Surrogate-model predictions

Tl(0001) on B-ended ReB2(0001) (rhenium diboride structure) by surrogate r²SCAN+rVV10 (remark: this method has passed no lab check, and failed one on pairs that react) → separation work 1.01 J/m²
Yb(100) on PbF2(111) by surrogate r²SCAN+rVV10 (remark: this method failed a lab check: work of separation) → ideal work of separation (W_sep) 1.94 J/m²